SrCuF4 (space group Cmc2_1, orthorhombic), (011)-oriented surface, from the bulk band edges by ML-HSE06 -> ionization potential (IP) 7.9 eV
calcium magnesium carbonate (CaMg(CO3)2) (space group R-3, rhombohedral), (10-14)-oriented surface, from the bulk band edges by ML-r2SCAN -> ionization potential (IP) 7.1 eV
Ca2Mg(CO3)3 (space group Pnma, orthorhombic), (001)-oriented surface, from the bulk band edges by ML-r2SCAN -> ionization potential (IP) 6.9 eV
Ag2CdTiS4 (space group I-42m, tetragonal), (001)-oriented surface, from the bulk band edges by ML-HSE06 -> ionization potential (IP) 6.1 eV
BaGeI6 (space group I2_12_12_1, orthorhombic), (012)-oriented surface, from the bulk band edges by ML-r2SCAN -> ionization potential (IP) 6.3 eV
magnesium hydride (MgH2) (space group Pnma, orthorhombic), (101)-oriented surface, from the bulk band edges by ML-r2SCAN -> ionization potential (IP) 6.2 eV
CaZnHf2O6 (space group C2/c, monoclinic), (010)-oriented surface, from the bulk band edges by ML-HSE06 -> ionization potential (IP) 7.4 eV
thorium selenite (Th(SeO3)2) (space group Pna2_1, orthorhombic), (310)-oriented surface, from the bulk band edges by ML-r2SCAN -> ionization potential (IP) 7.1 eV
K2BaBe2F8 (space group R-3m, rhombohedral), (10-17)-oriented surface, from the bulk band edges by ML-HSE06 -> ionization potential (IP) 9.6 eV
Fe2(MoO4)3 (space group R-3, rhombohedral), (0001)-oriented surface, from the bulk band edges by ML-HSE06 -> ionization potential (IP) 9.8 eV
Ba3Re2Cl2O12 (space group P3, trigonal), (0001)-oriented surface, from the bulk band edges by ML-r2SCAN -> ionization potential (IP) 5.9 eV
MgGa2SiAs4 (space group I-4, tetragonal), (121)-oriented surface, from the bulk band edges by ML-r²SCAN+rVV10 -> ionization potential (IP) 5.3 eV
Ag2FeSiSe4 (space group Pmn2_1, orthorhombic), (110)-oriented surface, from the bulk band edges by ML-HSE06 -> ionization potential (IP) 5.9 eV
Zn3Sc4O9 (space group R-3, rhombohedral), (01-15)-oriented surface, from the bulk band edges by ML-r2SCAN -> ionization potential (IP) 5.9 eV
Ca4As2O (space group I4/mmm, tetragonal), (001)-oriented surface, from the bulk band edges by ML-HSE06 -> ionization potential (IP) 3.9 eV
KLiPu2O4 (space group Cmcm), (010) surface, from the bulk band edges by ML-HSE06 -> ionization potential (IP) 2.3 eV
Ca2AgWO6 (space group P1, triclinic), (001)-oriented surface, from the bulk band edges by ML-HSE06 -> ionization potential (IP) 5.7 eV
MgP2 (space group Pna2_1, orthorhombic), (110)-oriented surface, from the bulk band edges by ML-r2SCAN -> ionization potential (IP) 5.0 eV
CsHF2 (space group P63), (10-10) surface, from the bulk band edges by ML-HSE06 -> ionization potential (IP) 8.5 eV
HgZnS2 (space group Pmn21), (100) surface, from the bulk band edges by ML-r²SCAN+rVV10 -> ionization potential (IP) 5.8 eV
Sr3AlO4F (space group Pnma, orthorhombic), (011)-oriented surface, from the bulk band edges by ML-HSE06 -> ionization potential (IP) 5.1 eV
SrY2RhO6 (space group P2_1/c, monoclinic), (011)-oriented surface, from the bulk band edges by ML-HSE06 -> ionization potential (IP) 4.0 eV
Ba4Sr8Ca3O15 (space group P2_1, monoclinic), (10-1)-oriented surface, from the bulk band edges by ML-HSE06 -> ionization potential (IP) 4.2 eV
C21H14N2O (space group P21), (100) surface, from the bulk band edges by ML-r2SCAN -> ionization potential (IP) 5.1 eV
Fr2ZnZr2F12·6H2O (space group P2_1/c, monoclinic), (11-1)-oriented surface, from the bulk band edges by ML-HSE06 -> ionization potential (IP) 8.7 eV
BaLa4Pb5O17 (space group P2_1/m, monoclinic), (100)-oriented surface, from the bulk band edges by ML-HSE06 -> ionization potential (IP) 6.1 eV
Sr(N3)Cl (space group P21/m), (001) surface, from the bulk band edges by ML-HSE06 -> ionization potential (IP) 7.2 eV
GeMo2O6 (space group C2/c, monoclinic), (100)-oriented surface, from the bulk band edges by ML-r2SCAN -> ionization potential (IP) 5.6 eV
CeHfGe2O8 (space group I-4m2, tetragonal), (1110)-oriented surface, from the bulk band edges by ML-r2SCAN -> ionization potential (IP) 7.7 eV
KGaMo2O8 (space group C2/c, monoclinic), (20-1)-oriented surface, from the bulk band edges by ML-r2SCAN -> ionization potential (IP) 8.1 eV
Dy5Ru2O12 (space group C2/m, monoclinic), (11-2)-oriented surface, from the bulk band edges by ML-r2SCAN (remark: 4f levels left out) -> ionization potential (IP) 5.5 eV
BaHoLiAsP (space group Cmc21), (100) surface, from the bulk band edges by ML-HSE06 (remark: 4f levels left out) -> ionization potential (IP) 3.9 eV